Approximate values from a learned model:

When orthorhombic Co₅In [Cmmm] is calculated with ML-r2SCAN meta-GGA, the elastic stiffness constant C66 is 102.7 GPa. We ran ML-r2SCAN meta-GGA on SrAlO(BO3) [Cccm] and found that its elastic stiffness constant C66 is 22.4 GPa. When tetragonal HfNbMnPd [P4mm] is calculated with ML-r2SCAN meta-GGA, the elastic stiffness constant C66 is 54.8 GPa. When orthorhombic Ti₅CoSi₆ [Immm] is calculated with ML-r2SCAN meta-GGA, the elastic stiffness constant C66 is 136.0 GPa. We ran ML-r2SCAN meta-GGA on monoclinic Sr₂DyAsO₆ [C2/m] and found that its elastic stiffness constant C66 is 46.9 GPa. We ran ML-r2SCAN meta-GGA on orthorhombic CaAgF₃ [Pnma] and found that its elastic stiffness constant C66 is 20.4 GPa. When Ca2CuZn4Ge3 [P-4m2] is calculated with ML-r2SCAN meta-GGA, the elastic stiffness constant C66 is 33.1 GPa. When TiPd7Ge2 [I4/mmm] is calculated with ML-r2SCAN meta-GGA, the elastic stiffness constant C66 is 88.2 GPa. When orthorhombic lithium cyanide [Cmcm] is calculated with ML-r2SCAN meta-GGA, the elastic stiffness constant C66 is 6.5 GPa. We ran ML-r2SCAN meta-GGA on orthorhombic lithium sulfide [P2₁2₁2₁] and found that its elastic stiffness constant C66 is 29.2 GPa. When Ti3PdPt2Zn2Co [Amm2] is calculated with ML-r2SCAN meta-GGA, the elastic stiffness constant C66 is 78.0 GPa. We ran ML-r2SCAN meta-GGA on NdNi9In2 [P4/mbm] and found that its elastic stiffness constant C66 is 72.4 GPa. We ran ML-r2SCAN meta-GGA on Au5Zn5Ga2 [P-1] and found that its elastic stiffness constant C66 is 27.1 GPa. We ran ML-r²SCAN+U+rVV10 on monoclinic Mg(SeO₄)₂ [C2/m] and found that its elastic stiffness constant C66 is 10.0 GPa. We ran ML-r2SCAN meta-GGA on MnAlRh2 [P4/mmm] and found that its elastic stiffness constant C66 is 98.0 GPa. We ran ML-r2SCAN meta-GGA on tetragonal FeRu₉Si₂ [P4/mmm] and found that its elastic stiffness constant C66 is 175.6 GPa.